Estimates, from a fitted model

For each compound: ML-estimated IP [electron-volts]; ML-estimated fundamental band gap [eV]; ML-estimated characteristic Debye temperature [kelvins]
HgH6NCl3O: 7.6, 3.77, 200
Cu1.91Li0.09SnS3 (copper lithium tin sulfide): 5.5, 1.07, 280
BaCuTeI: 5.0, 2.22, 160
Tl3Gd2Br9: 7.0, 3.84, 120
TeCl2: 6.6, 2.32, 150
BeSiP2: 6.0, 2.02, 660
BaAgSeF: 4.8, 2.49, 230
KLi2P (potassium lithium phosphide): 2.9, 1.87, 390
CdH8C2S2O6: 7.5, 4.27, 270
Ne0.9Ta0.1 (Fm-3m): 10.8, 9.49, 120
Zn1.7Sn0.3N2 (zinc tin nitride): 5.5, 1.60, 480
Sr3MnPt3O11 (strontium manganese platinum oxide): 5.6, 1.29, 330
OH6NSnI3: 5.5, 2.14, 150
YbTiBi3O8: 6.1, 2.99, 300
Te0.02Se0.98 (R-3): 5.8, 1.79, 150
NaBa3Sn3F13 (sodium barium tin fluoride): 6.6, 4.85, 240